## film of TaNi$_2$Ga on GaAs(001)
ML-r²SCAN with HSE06 band edges results
remark: this method failed a lab check
n-SBH: 0.60 eV

## BaGa2Zr2O8 [C2/c]
ML-r²SCAN results
static relative permittivity: 16.5